Calculated results with some random noise added

{"formula": "quartz (SiO2)", "sg": "P3221", "case": "F_O-N_O complex", "xc": "approximate HSE06", "remark": "F_O–N_O(0) has rearranged away from the named sites", "energy lowering upon pairing, F_O(+1) + N_O(-1) → F_O–N_O(0) [eV]": 3.8}
{"formula": "2H-WS2", "case": "nearest-neighbor pair of O at a S site and O in place of one S atom", "xc": "approximate HSE06", "neutral binding energy [eV]": 0.05}
{"formula": "4H-SiC", "case": "Ga occupying one Si site as a nearest neighbour of a vacancy on the C sublattice", "xc": "approximate HSE06", "binding energy associated with Ga_Si(-1) + v_C(+2) → Ga_Si–v_C(+1) [eV]": 1.77}
{"formula": "α-Al2O3", "sg": "R-3c", "case": "nearest-neighbor pair of a Cu interstitial and N in place of one O atom", "xc": "approximate HSE06", "binding energy (positive if they attract) (between neutral defects) [eV]": 6.35}
{"formula": "zinc-blende CdTe", "case": "one In atom in place of a host Cd atom with a single Cl atom replacing Te as its nearest neighbour", "xc": "approximate HSE06", "binding energy in the neutral charge state [eV]": 0.61}
{"formula": "monoclinic HfO2", "case": "first-neighbour pair formed by Zr substituting for Hf and a single Li interstitial", "xc": "approximate HSE06", "remark": "some electrons of Zr_Hf–Li_i(0) may be the host's own", "binding energy (positive if they attract) (Zr_Hf(0) + Li_i(0) → Zr_Hf–Li_i(0)) [eV]": 0.19}
{"formula": "α-SnO", "sg": "P4/nmm", "case": "single O vacancy with a single O vacancy as its nearest neighbour", "xc": "approximate HSE06", "pair binding energy for a Fermi level at mid-gap [eV]": 0.4}
{"formula": "zinc-blende GaAs", "case": "1NN complex of interstitial Li with In on the Ga sublattice", "xc": "approximate HSE06", "binding energy for all-neutral constituents [eV]": -0.01}
{"formula": "wurtzite AlN", "case": "C_N-V_Al pair", "xc": "approximate HSE06", "remark": "C_N–v_Al(-4) may not be converged; C_N–v_Al can rearrange into a lower defect; v_Al can rearrange into a lower defect", "binding energy with the Fermi level at the conduction band's bottom [eV]": -2.05}
{"formula": "silicon", "case": "As on Si's site next to interstitial Si", "xc": "approximate HSE06", "energy released by the reaction As_Si(+1) + Si_i(+2) → As_Si–Si_i(+3) [eV]": -0.3}
{"formula": "quartz-type GeO2", "case": "P on Ge's site next to interstitial H", "xc": "approximate HSE06", "remark": "the host may rearrange around P_Ge–H_i(0); the host may rearrange around H_i(-1)", "complex binding energy, P_Ge(+1) + H_i(-1) → P_Ge–H_i(0) [eV]": 1.38}
{"formula": "hexagonal GaN", "case": "Li on Ga's site next to interstitial Be", "xc": "approximate HSE06", "remark": "Li_Ga–Be_i(0) can rearrange into a lower defect; Li_Ga–Be_i(0) is lower with its parts further apart; Li_Ga–Be_i can rearrange into a lower defect", "pair binding energy for a Fermi level at the conduction band's bottom [eV]": 3.94}